ML-r²SCAN+rVV10 with HSE06 band edges predicts that titanium trialuminide (112)/Al5C3N (0001) (remark: this method failed a lab check) has an n-type SBH of 0.7 eV.